Within ML-r2SCAN and r2SCAN+rVV10, monoclinic KLiCeSe3 (P2_1/m, monoclinic) is found to have a static permittivity of 12.2.
Within ML-r2SCAN meta-GGA, a neutral vacant Bi site (VBi) in trigonal Zr2InCBi (P-3m1, trigonal) (Bi-rich limit) is found to have a defect formation energy of 1.12 eV.
A dilute Li impurity in tetragonal In (I4_1/amd, tetragonal) was studied in ML-r2SCAN meta-GGA, where its heat of solution from its element equals -0.28 eV.
Within ML-r2SCAN with HSE06's shift, non-crystalline (SiO2)0.883(Y2O3)0.067(B2O3)0.05 (remark: a learned potential made the glass; this method failed a lab check) is found to have a predicted Tauc gap of 6.83 eV.